{"compound": "tetragonal Y2Ni4CuPt3", "space_group": "P-4m2", "method": "ML-r²SCAN", "stiffness coefficient c12 [GPa]": 127}
{"compound": "monoclinic C12H7CeN2O7", "space_group": "Cc", "method": "ML-r2SCAN+rVV10 and r2SCAN", "stiffness coefficient c12 [GPa]": 26}